Rough figures, taken from calculations and perturbed at random

zinc blende InP (F-43m), point defect As_In
functional: approximate DFT-HSE06
charge-state transition level (+2/+1) referenced to the VBM: 0.4 eV

HfO2 (Pca21), C on O's site next to Y on Hf's site
functional: approximate DFT-HSE06
charge-state transition level (-2/-3) referenced to the VBM: 3.8 eV

cuprite (Cu2O), Zn_Cu-N_O complex
functional: approximate DFT-HSE06
pair binding energy (Fermi energy at mid-gap, positive means attraction): 1.07 eV

orthorhombic Si2N2O, diffusion of interstitial hydrogen, 1- charge state
functional: approximate DFT-r2SCAN
[0 1 0] migration barrier: 0.38 eV

alpha-quartz SiO2 (P3221), Al on Si's site next to Mg on Si's site
functional: approximate DFT-HSE06
remark: the host may rearrange around Al_Si–Mg_Si(0); the host may rearrange around Mg_Si(0)
pair binding energy (neutral pair from neutral constituents, positive means attraction): 1.95 eV

diamond cubic Si (Fd-3m), C_i-Pt_Si complex
functional: approximate DFT-HSE06
remark: Pt_Si–C_i can rearrange into a lower defect
pair binding energy (Pt_Si (q = +1) + C_i (q = 0) -> (Pt_Si–C_i) (q = +1), positive means attraction): 1.48 eV

m-ZrO2, H_i-C_O complex
functional: approximate DFT-HSE06
charge-state transition level (+3/+1) referenced to the VBM: 2.61 eV

β-Ga2O3 (C2/m), Sn_Ga-Ca_Ga complex
functional: approximate DFT-HSE06
charge-state transition level (+1/0) referenced to the VBM: 0.74 eV

C (Fd-3m), B on C's site next to a vacancy of C
functional: approximate DFT-HSE06
charge-state transition level (0/-1) referenced to the VBM: 1.67 eV

bixbyite In2O3 (Ia-3), V_In-Mo_In complex
functional: approximate DFT-HSE06
remark: the host may rearrange around Mo_In–v_In(+3)
charge-state transition level (+3/0) referenced to the VBM: 1.22 eV

WSe2 (P63/mmc), In migration by the interstitial mechanism, bulk 2H, charge +1
functional: approximate DFT-r2SCAN
remark: r2SCAN's barrier changed by -0.24 eV from the smaller supercell to the larger, so it may not be converged in the cell's size
migration barrier within the (0 0 1) plane: 1.67 eV

ZrHfO4 (Pc), H_i-F_O complex, ordered alloy
functional: approximate DFT-HSE06
pair binding energy (F_O (q = +1) + H_i (q = -1) -> (F_O–H_i) (q = 0), positive means attraction): 0.32 eV

ZnGaInO4 (P2/m), V_O-Mg_Zn complex, ordered alloy
functional: approximate DFT-HSE06
pair binding energy (Fermi energy at mid-gap, positive means attraction): -0.66 eV

wurtzite AlN (P63mc), Mg on Al's site next to Zn on Al's site
functional: approximate DFT-HSE06
pair binding energy (Mg_Al (q = 0) + Zn_Al (q = 0) -> (Mg_Al–Zn_Al) (q = 0), positive means attraction): 0.2 eV

SiC (P63mc), Ga migration by the vacancy mechanism, 4H, on Si's site, paired with a vacancy of Si, charge -1, unpaired electrons: 2
functional: approximate DFT-r2SCAN
migration barrier within the (0 0 1) plane: 4.67 eV

c-BN, V_N-V_B complex
functional: approximate DFT-HSE06
charge-state transition level (+1/0) referenced to the VBM: 2.23 eV

zinc blende GaAs, diffusion of interstitial helium, neutral charge state
functional: approximate DFT-r2SCAN
migration barrier for 3D percolation: 0.74 eV

wurtzite GaN, V_Ga-S_N complex
functional: approximate DFT-HSE06
remark: S_N–v_Ga can rearrange into a lower defect
charge-state transition level (-1/-2) referenced to the VBM: 2.14 eV

A-type La2O3, Si_La-N_O complex
functional: approximate DFT-HSE06
charge-state transition level (0/-2) referenced to the VBM: 5.01 eV

ZrSiO4 (I41/amd), La_Zr-F_O complex
functional: approximate DFT-HSE06
pair binding energy (Fermi energy at the valence band edge, positive means attraction): 0.26 eV

rutile SnO2, diffusion of interstitial antimony, 3+ charge state
functional: approximate DFT-HSE06
[1 -1 0] migration barrier: 1.59 eV

alpha-quartz GeO2 (P3121), Y on Ge's site next to interstitial H
functional: approximate DFT-HSE06
remark: the host may rearrange around Y_Ge–H_i(-2); at or just beyond a band edge in HSE06
charge-state transition level (0/-2) referenced to the VBM: 5.21 eV

wurtzite ZnO (P63mc), point defect Li_Zn
functional: approximate DFT-HSE06
remark: a level of Li_Zn(0) may be missing; Li_Zn probably holds its hole too weakly here
charge-state transition level (0/-1) referenced to the VBM: 0.59 eV

bcc W, diffusion of tungsten-site tin via tungsten vacancies
functional: approximate DFT-r2SCAN
migration barrier for 3D percolation: 2.6 eV

TiO2 (I41/amd), C migration by the vacancy mechanism, anatase, on O's site, paired with a vacancy of O, charge 0
functional: approximate DFT-r2SCAN
[0 1 0] migration barrier: 2.69 eV

wurtzite BeO, diffusion of interstitial platinum, 2+ charge state
functional: approximate DFT-r2SCAN
migration barrier for 3D percolation: 0.96 eV

tetragonal TiSrO3, F_O-F_O complex
functional: approximate DFT-HSE06
remark: sensitive to the host's soft mode; the perfect host can distort, which the reference lacks
pair binding energy (Fermi level at the host's own trapped hole's level, positive means attraction): -0.07 eV

α-Al2O3 (R-3c), La_Al-Ca_Al complex
functional: approximate DFT-HSE06
remark: the host may rearrange around Ca_Al–La_Al(+1)
charge-state transition level (+2/+1) referenced to the VBM: 0.27 eV

fluorite-type CaF2, diffusion of interstitial chromium, 3+ charge state, unpaired electrons: 3
functional: approximate DFT-r2SCAN
migration barrier for 3D percolation: 2.18 eV

β-Si3N4, Si_N-Mg_Si complex
functional: approximate DFT-HSE06
pair binding energy (Fermi energy at mid-gap, positive means attraction): 1.52 eV

Y2O3 (Ia-3), Ar migration by the interstitial mechanism, bixbyite, charge 0
functional: approximate DFT-r2SCAN
migration barrier for 3D percolation: 1.83 eV

zinc blende GaP (F-43m), V_P-N_P complex
functional: approximate DFT-HSE06
remark: N_P–v_P can rearrange into a lower defect; v_P can rearrange into a lower defect
pair binding energy (N_P (q = 0) + V_P (q = +1) -> (N_P–V_P) (q = +1), positive means attraction): 0.01 eV